Estimates, from a fitted model

Columns: ML-estimated Debye temperature [kelvin]; ML-estimated volume per atom V₀ [Å³ per atom]; ML-estimated bulk modulus [GPa]
SrSmAgO<sub>3</sub> is 302, 16.8, 95
LaRhAl4Ge2 is 372, 19.0, 96
CoBiAsO (P4/nmm) is 215, 17.9, 79
Zr<sub>2</sub>Pt<sub>0.36</sub>Fe<sub>0.64</sub> is 245, 19.3, 117
Pb<sub>2</sub>Ti<sub>2</sub>As<sub>2</sub>KF<sub>2</sub> is 188, 21, 52
In<sub>6</sub>Sb<sub>5</sub>Se is 199, 33, 47.4
Ba<sub>7</sub>Ta<sub>3</sub> (I-43m) is 106, 43, 17.1
Ni2Pt3B is 281, 12.3, 249
YbPt<sub>0.08</sub>Ni<sub>2.92</sub>Al<sub>9.23</sub> is 506, 15.9, 110
Co<sub>6</sub>W<sub>6</sub>N is 394, 12.4, 348
VNi<sub>2</sub>Pd is 414, 12.3, 194
LaP12Rh4 is 512, 15.7, 162
CsSn2 (P6/mmm) is 143, 40, 19.4
Fe<sub>1.41</sub>Al<sub>2.59</sub> is 571, 13.2, 132
LiFe<sub>3</sub>(SeO<sub>3</sub>)<sub>2</sub>F<sub>6</sub> is 363, 12.7, 51
Y2Zr2O7 is 582, 13.1, 167